Estimated by a model fitted to DFT

According to surrogate r2SCAN+rVV10, the hexagonal NbN(101̄0)/tetragonal V₈N(110) interface has an interfacial work of separation of 4.39 J/m2.